Neural-network predictions for real and hypothetical materials:

We ran ML-r2SCAN+rVV10 on CuSbS₂(001) with a MgS(100) overlayer (remark: this method failed a lab check) and found that its W_sep is 0.45 J m-2.